Compound	Space group	Theory	Estimated E_g [eV]
HfNiPbO6	P42nm	ML-HSE	1.72
Mg3Be6IO5F15	P1	ML-DD-r2SCANH with spin-orbit coupling	7.60
Ge6Te	Cmcm	ML-DD-r2SCANH with spin-orbit coupling	0.36
K2NpTaO6	Fm-3m	ML-DD-r2SCANH with spin-orbit coupling	3.00
SrTaO3	P4/mbm	ML-HSE	0.00
SrBiTiO3F3	Pc	ML-HSE	4.55
Ba3TaSb3O	Pnma	ML-DD-r2SCANH with spin-orbit coupling	1.39
AgKZrO3	Pm	ML-HSE	3.62